| crystal | space group | system | theory | remark | E_f(q = -1, EF = E_VBM) [eV] |
|---|---|---|---|---|---|
| zinc telluride (ZnTe) | P63mc | substitutional thorium on the zinc site, in the growth that favours it most | ML-r2SCAN+rVV10 with HSE06 band edges | further charges may be stable | 5.4 |
| 3C-aluminum nitride | - | substitutional oxygen on the nitrogen site, in the growth that favours it most | ML-r2SCAN with HSE06 band edges | further charges may be stable | 6.9 |
| Cd4TeS3 | Pmm2 | substitutional lithium on the cadmium site, in the growth that favours it most | ML-r2SCAN+rVV10 with HSE06 band edges | further charges may be stable | 1.1 |
| yttrium tantalate (YTaO4) | I41/a | interstitial hydrogen, in the growth that favours it most | ML-r2SCAN with HSE06 band edges | further charges may be stable | 6.2 |
| Sr3CaO4 | Cmmm | substitutional lithium on the calcium site, in the growth that favours it most | ML-r2SCAN with HSE06 band edges | further charges may be stable | 2.6 |
| Sn3ZrO8 | P-1 | substitutional silver on the zirconium site, in the growth that favours it most | ML-r2SCAN with HSE06 band edges | further charges may be stable | 5.1 |
| arsenic telluride (As2Te3) | P-1 | arsenic-on-tellurium antisite defect, in the growth that favours it most | ML-r2SCAN+rVV10 with HSE06 band edges | further charges may be stable | 1.1 |
| BeSiAsP | Cc | substitutional indium on the silicon site, in the growth that favours it most | ML-r2SCAN with HSE06 band edges | further charges may be stable | 1.5 |
| BaMgF4 | Cmc21 | F vacancy, in the growth that favours it most | ML-r2SCAN with HSE06 band edges | further charges may be stable | 9.3 |
| Zn15Po4TeSe2S8 | P-1 | substitutional indium on the sulfur site, in the growth that favours it most | ML-r2SCAN+rVV10 with HSE06 band edges | further charges may be stable | 2.5 |
| Ag2HgSiTe2S2 | C2 | sulfur-on-tellurium antisite defect, in the growth that favours it most | ML-r2SCAN with HSE06 band edges | further charges may be stable | 1.8 |
| Ga2Si2O7 | P21/c | substitutional vanadium on the gallium site, in the growth that favours it most | ML-r2SCAN with HSE06 band edges | further charges may be stable | 5.5 |
| kalsilite KAlSiO4 | P31c | potassium vacancy, in the growth that favours it most | ML-r2SCAN with HSE06 band edges | further charges may be stable | 3.5 |
| ZrSiO4 | I41/amd | P on Si's site, in the growth that favours it most | ML-r2SCAN with HSE06 band edges | further charges may be stable | 7.5 |
| Cu2ZnSiTe2S2 | C2 | interstitial hydrogen, in the growth that favours it most | ML-r2SCAN with HSE06 band edges | further charges may be stable | 2.4 |
| ZnSe | P63mc | H on Se's site, in the growth that favours it most | ML-r2SCAN with HSE06 band edges | further charges may be stable | 3.6 |